Approximate values from a learned model (not first-principles results).

Within ML-r2SCAN+rVV10 with HSE06 band edges, a LaAsTe (001)/CuGaS<sub>2</sub> (101) stack is found to have a band offset VBM(LaAsTe) − VBM(CuGaS<sub>2</sub>) of 0.90 eV.